| compound | symmetry | case | method | remark | result |
|---|---|---|---|---|---|
| amorphous Sb72La16Zn12 oxide | - | - | ML-r2SCAN+rVV10 | a learned potential made the glass | gravimetric density 5.9 g/cm3 |
| orthorhombic gallium tantalate | Pnc2 | interchange of one Ga atom and one Ta atom, charge: 0 | ML-DFT (r2SCAN) | - | defect formation energy E_form of a closely spaced antisite pair 0.8 eV |
| bilayer SiMnTeO6 | - | - | ML-r2SCAN+rVV10 | this method failed a lab check | reversible work of separation per unit interface area 0.41 J/m^2 |
| cubic vanadium | Im-3m | dilute-limit Be incorporation | ML-DFT (r2SCAN) | - | solution energy relative to the elemental solute 0.0 eV |
| CaBeTe2 | I-42d | (102) surface, from the bulk band edges | ML-hybrid DFT (HSE06) | - | IP 5.4 eV |
| orthorhombic Tm-Ni-Al compound TmNiAl4 | Cmcm | - | ML-DFT (r2SCAN) | - | plasma frequency 4.5 eV |
| (21-30)-oriented hexagonal hafnium tin carbide Hf4SnC3 surface | P6_3/mmc | - | ML-r2SCAN+rVV10 | - | electron work function 3.5 eV |
| (110)-oriented monoclinic NaRhC2O6 surface | C2/c | - | ML-DFT (r2SCAN) | - | IP 6.1 eV |
| a-(SiO2)0.602(TiO2)0.378(B2O3)0.02 | - | - | ML-r2SCAN+rVV10 | a learned potential made the glass | Young's modulus of elasticity 65 GPa |
| cubic manganese | P4_132 | dilute-limit Cu incorporation | ML-DFT (r2SCAN) | - | solution energy relative to the elemental solute 0.0 eV |
| SrTiO3/BaZr0.75Sn0.25O3 on PbSnO3(001) | - | - | an ML model of a dielectric-dependent hybrid with spin–orbit coupling | this method failed a lab check | conduction band offset Ec(BaZr0.75Sn0.25O3) − Ec(SrTiO3) 1.8 eV |
| tetragonal barium calcium zirconium oxide BaCa3Zr4O12 | I4mm | - | ML-r2SCANh | without LO-TO splitting | top zone-centre optical mode 794 cm-1 |
| Fm-3m Co2FeAl(111) on Pnma SrCO3(001) | - | - | ML-r2SCAN+rVV10 with HSE06 band edges | this method failed a lab check | n-type SBH 1.7 eV |
| R-3c Ba3W2O9(11-23) covered by P4/nmm BiOCl(001) | - | - | ML-r2SCAN+rVV10 with HSE06 band edges | - | valence band offset Ev(BiOCl) − Ev(Ba3W2O9) -0.8 eV |
| tetragonal thorium tin antimonide ThSnSb | P4/nmm | - | ML-DFT (r2SCAN) | - | ρ(300 K) 27 micro-ohm cm |
| K2HgF4 | I4/mmm | - | ML-DFT (r2SCAN) | - | me* 0.6 m₀ |
| monoclinic C2H3KI8O2 | C2/m | - | ML-r2SCAN and r2SCAN+rVV10 | - | optical permittivity ε_opt 4.9 |
| bilayer GeP2Se6 | - | - | ML-r2SCAN+rVV10 | this method failed a lab check | reversible work of separation per unit interface area 0.27 J/m^2 |
| In0.25Al0.625Ga0.125Sb/In0.625Ga0.375As0.5625Sb0.4375 interface, strained to GaSb (001) | - | - | ML-HSE06 with spin–orbit coupling | this method failed a lab check | conduction band offset Ec(In0.625Ga0.375As0.5625Sb0.4375) − Ec(In0.25Al0.625Ga0.125Sb) -1.1 eV |
| cubic nickel rhodium sulfide NiRh2S4 | Fd-3m | - | ML-DFT (r2SCAN) | - | compression modulus 120 GPa |
| (10-10)-oriented hexagonal Ta-Rh-Ga compound TaRhGa surface | P6_3/mmc | - | ML-DFT (r2SCAN) | - | electron work function 4.9 eV |
| a-Sc4Ge53Se43 | - | - | an ML model of a learned potential | - | specific mass 4.6 g/cm3 |
| a-(SiO2)0.844(Y2O3)0.121(Al2O3)0.035 | - | - | ML-hybrid DFT (HSE06) | a learned potential made the glass | estimated E_gap (incl. tail states) 5.9 eV |
| monoclinic calcium strontium magnesium arsenide CaSrMgAs2 | P2_1 | - | ML-r2SCAN+rVV10 | - | effective hole mass 0.6 m₀ |
| orthorhombic ZnNi2Pb3S9O36 | Amm2 | - | ML-DFT (r2SCAN) | - | compression modulus 44 GPa |
| orthorhombic HfVO4F | P2_12_12_1 | - | ML-DFT (r2SCAN) | - | shear modulus μ 49 GPa |
| NiTh4S3 | I4/mmm | (110) surface | ML-r2SCAN+rVV10 | - | surface formation energy 1.2 J/m^2 |
| cubic SiSb4Se8 | F-43m | point defect V_{Se}, in the growth that favours it most | ML-r2SCAN+rVV10 with HSE06 band edges | further charges may be stable | ΔHf (EF = E_VBM + Eg/2) 1.0 eV |
| Nb3TiO4 | R-3m | (01-18) surface | ML-DFT (PBEsol) | - | electron work function 3.3 eV |
| rhombohedral Mg11Ta6P3W4Au13 | R3m | - | ML-DFT (r2SCAN) | - | shear modulus μ 56 GPa |
| monoclinic indium iridium oxide InIrO4 | P2/c | interchange of one Ir atom and one In atom, charge: 0 | ML-DFT (r2SCAN) | - | defect formation energy E_form of a closely spaced antisite pair 1.3 eV |
| orthorhombic LaCaB3O7 | Cmme | - | ML-r2SCAN+U and HSE06 | - | static relative permittivity 13 |